Estimates, from a fitted model

Columns: ML-estimated energy gap [electron volts]; ML-estimated formation energy [eV/atom]
BaMn2Sn0.1Si1.9O7 is 4.00 -2.87
Sb1.7La0.3O3 is 3.13 -1.84
K2Al0.3Ga2.7CuSe6 is 1.87 -0.98
KYS2O8 is 7.58 -2.37
Na7Ni2O6 is 0.88 -1.48
Nb2V2PbO11 is 1.99 -2.46
Cs2Sn(PS3)2 is 2.78 -0.82
NaZnSbS4 [I-4] is 2.44 -0.70